ML-r2SCAN with HSE06 band edges gives a native O interstitial in ScLa$_3$O$_6$ (Ia-3, no. 206) (in the growth that favours it most) (remark: further charges may be stable) a formation energy with the Fermi level at midgap of -0.17 eV.
ML-r²SCAN gives Cd$_2$TlLa$_5$Sr$_2$O$_6$ (P2/m, no. 10) an incompressibility of 66 GPa.
ML-r²SCAN gives BaI$_2$O$_6$ (Fdd2, no. 43) a shear modulus of 16.2 GPa.
ML-r²SCAN predicts that melt-quenched amorphous hafnium silicon zinc tin oxide (Si/(Hf+Si+Zn+Sn) = 0.25, Zn/(Hf+Si+Zn+Sn) = 0.19, Sn/(Hf+Si+Zn+Sn) = 0.16) (remark: a learned potential made the glass) has a DC dielectric constant of 12.8.
ML-r²SCAN gives the (103) surface of Zn$_2$Rh$_4$NiGe (P4/mmm, no. 123) a work function Φ of 4.64 eV.
ML-GW (G0W0 from r2SCAN) predicts that Cu$_3$AsO$_4$ (P-3m1, no. 164) has a predicted energy band gap of 0.83 eV.
ML-r²SCAN gives PrLaS$_3$ (P2$_1$/m, no. 11) an effective mass of holes of 0.84 m_0.
ML-r²SCAN predicts that the a-SiO$_2$/a-HfO$_2$ interface with Li–Mg oxide interlayer (cation ratio 75:25) (remark: a learned potential made the glass; this method failed a lab check; the HfO2 is largely crystalline) has a ΔV$_T$ of -0.750 V.
ML-r2SCAN with HSE06 band edges predicts that a native Ga interstitial in ordered Ga$_{0.75}$Al$_{0.25}$P (P-43m, no. 215) (remark: further charges may be stable) has an ε(0/-) − E$_v$ of 2.16 eV.
ML-r2SCAN+rVV10 gives an antimony(0001) coating on scandium disilicate (111) (remark: this method failed a lab check) a work of separation (WoS) of 0.29 J/m^2.
an ML model of a learned potential predicts that melt-quenched amorphous SiScSrON (25.3 at.% Si, 9 at.% Sc, 1.8 at.% Sr, 60.1 at.% O and 3.8 at.% N) has a density of 2.71 g/cm3.
ML-r2SCAN+U predicts that NaIn2CrF6 (Fm-3m) has a predicted energy band gap of 2.99 eV.
ML-r2SCAN+rVV10 gives the (010) surface of AsOBr$_3$ (Pnma, no. 62) a valence band maximum below the vacuum level of 7.18 eV.
ML-r2SCAN+rVV10 gives N16H13FO2S (P-1) a m$_e$* of 10.2 m_0.
ML-r2SCAN+rVV10 gives NaSc4O2N3 (R-3m) an incompressibility of 164 GPa.
ML-GGA-PBEsol predicts that the (111) surface of IrCu$_3$ (Pm-3n, no. 223) has a surface energy γ of 2.00 J/m^2.